Sc₂Be₂InGe₂B₄N₁₁ (space group I4̄2m, No. 121) / ML-r2SCAN / electron effective mass m* 0.83 m₀
GaCo(SeO₃)₂ (space group Cm, No. 8) / ML-r2SCAN+U / electron effective mass m* 1.70 m₀